# Estimates from a network trained on simulations for real and hypothetical materials

[ML-r2SCAN+rVV10] melt-quenched amorphous hafnium zirconium tantalum oxide (Hf₀.₆Zr₀.₂₂Ta₀.₁₈O₂.₀₉) (remark: a learned potential made the glass): ΔE_form = -3.58 eV atom⁻¹
[ML-r2SCAN+rVV10] amorphous Hf85Al15 oxynitride with 48% N (remark: a learned potential made the glass): ΔE_form = -2.67 eV atom⁻¹
[ML-r2SCAN+rVV10] melt-quenched amorphous silicon zirconium aluminum strontium oxide (Si₀.₆Zr₀.₂₅Al₀.₁Sr₀.₀₅O₁.₉) (remark: a learned potential made the glass): ΔE_form = -3.17 eV atom⁻¹
[ML-r2SCAN+rVV10] melt-quenched amorphous SiSrON (29.5 at.% Si, 8.8 at.% Sr, 49.3 at.% O and 12.3 at.% N) (remark: a learned potential made the glass): ΔE_form = -2.66 eV atom⁻¹
[ML-r2SCAN+rVV10] amorphous Ga27Se51Te22 (remark: a learned potential made the glass): ΔE_form = -0.35 eV atom⁻¹
[ML-r2SCAN+rVV10] melt-quenched amorphous S-Ge-As-Sb (15 at.% Ge, 13 at.% As and 7 at.% Sb, balance S) (remark: a learned potential made the glass): ΔE_form = -0.19 eV atom⁻¹
[ML-r2SCAN+rVV10] melt-quenched amorphous hafnium boron silicon oxide (Hf₀.₄₉B₀.₃₆Si₀.₁₅O₁.₈₂) (remark: a learned potential made the glass): ΔE_form = -3.20 eV atom⁻¹
[ML-r2SCAN+rVV10] melt-quenched amorphous IWO (In:W = 65:35) (remark: a learned potential made the glass): ΔE_form = -2.00 eV atom⁻¹
[ML-r2SCAN+rVV10] melt-quenched amorphous zinc calcium tungsten oxide (Zn₀.₅₆Ca₀.₂₃W₀.₂₁O₁.₄₂) (remark: a learned potential made the glass): ΔE_form = -2.17 eV atom⁻¹
[ML-r2SCAN+rVV10] amorphous Bi68Fe17P15 oxide (remark: a learned potential made the glass): ΔE_form = -1.69 eV atom⁻¹
[ML-r2SCAN+rVV10] melt-quenched amorphous ZrHfON (19.8 at.% Zr, 14.3 at.% Hf, 61.3 at.% O and 4.6 at.% N) (remark: a learned potential made the glass): ΔE_form = -3.53 eV atom⁻¹
[ML-r2SCAN+rVV10] amorphous Al31Ga31Ag19Sn19 oxide (remark: a learned potential made the glass): ΔE_form = -2.16 eV atom⁻¹
[ML-r2SCAN+rVV10] melt-quenched amorphous zinc germanium aluminum oxide (Zn₀.₅₉Ge₀.₂₇Al₀.₁₄O₁.₃₄) (remark: a learned potential made the glass): ΔE_form = -1.88 eV atom⁻¹
[ML-r2SCAN+rVV10] melt-quenched amorphous lanthanum niobium hafnium oxide (La₀.₄₄Nb₀.₃₂Hf₀.₂₄O₁.₉₄) (remark: a learned potential made the glass): ΔE_form = -3.50 eV atom⁻¹
[ML-r2SCAN+rVV10] melt-quenched amorphous germanium titanium tantalum oxide (Ge₀.₄₄Ti₀.₄₁Ta₀.₁₅O₂.₀₇₅) (remark: a learned potential made the glass): ΔE_form = -2.55 eV atom⁻¹
[ML-r2SCAN+rVV10] amorphous Ge66Ba25Ti6Bi3 oxide (remark: a learned potential made the glass): ΔE_form = -2.18 eV atom⁻¹
[ML-r2SCAN+rVV10] melt-quenched amorphous tantalum lanthanum oxide (Ta₀.₇₁La₀.₂₉O₂.₂₁) (remark: a learned potential made the glass): ΔE_form = -3.27 eV atom⁻¹
[ML-r2SCAN+rVV10] amorphous In52B21Se17Ge10 oxide (remark: a learned potential made the glass): ΔE_form = -1.88 eV atom⁻¹
[ML-r2SCAN] amorphous Co32Fe44B24 (remark: a learned potential made the glass): ΔE_form = -0.01 eV atom⁻¹
[ML-r2SCAN] melt-quenched amorphous B-Fe-W (44 at.% Fe and 9 at.% W, balance B) (remark: a learned potential made the glass): ΔE_form = 0.00 eV atom⁻¹
[ML-r2SCAN+rVV10] melt-quenched amorphous Zr-Ge (41 at.% Ge, balance Zr) (remark: a learned potential made the glass): ΔE_form = -0.63 eV atom⁻¹
[ML-r2SCAN+rVV10] amorphous Si57Hf25Ca15B3 oxide (remark: a learned potential made the glass): ΔE_form = -3.21 eV atom⁻¹
[ML-r2SCAN] a-Fe-B-Zr (18 at.% B and 10 at.% Zr, balance Fe) (remark: a learned potential made the glass): ΔE_form = 0.00 eV atom⁻¹
[ML-r2SCAN+rVV10] amorphous Pd49H51 at 1.731 g/cm³ (remark: a learned potential made the glass): ΔE_form = -0.06 eV atom⁻¹